ML estimates for possibly hypothetical materials (not calculations):

[ML-r²SCAN+rVV10] Ga2Hg3Te3S3 (space group P4), (110) surface: VBM depth below vacuum = 5.58 eV